These calculated values have been blurred a little, so none is exact

A substitutional In impurity at the Cd site adjacent to a vacant Te site in CdTe was studied in approximate HSE06 hybrid DFT, where its (+1/−1) CTL above the VBM equals 1.28 eV.